Estimated by a model fitted to DFT

O migration by the vacancy mechanism in SiC (space group P63mc) (4H, on Si's site, paired with a vacancy of Si, charge +2) was studied in surrogate r²SCAN, where its migration barrier equals 7.2 eV.